Cs4Ta2TeSeI10 [C2/m] / ML-r²SCAN+rVV10 / electron effective mass m* 1.38 m0